Estimated by a model fitted to DFT

| crystal | method | remark | work of separation [J/m²] |
|---|---|---|---|
| Li (110)/PrCd (100) | surrogate r2SCAN+rVV10 | - | 1.37 |
| MoGe₂ (101)/BaHI (001) | surrogate r2SCAN+rVV10 | this method failed a lab check: work of separation | 0.49 |
| PtCoO₂ (0001)/Ba₂SnO₄ (001) | surrogate r2SCAN+rVV10 | this method failed a lab check: work of separation | 1.34 |
| rhombohedral MoS₂ (0001)/CaGeN₂ (001) | surrogate r2SCAN+rVV10 | - | 0.63 |
| Pt(001) on Ni2Si(210) (Co2Si structure) | surrogate r2SCAN+rVV10 | this method has passed no lab check, and failed one on pairs that react | 4.45 |
| Ge (111)/BaO₂H₂ (001) | surrogate r2SCAN+rVV10 | - | 0.84 |
| Cr (100)/CoF₂ (110) | surrogate r2SCAN+rVV10 | this method failed a lab check: work of separation | 1.29 |
| P6/mmm LaGa2(0001) on Pnma SrH2(100) | surrogate r2SCAN+rVV10 | this method failed a lab check: work of separation | 1.24 |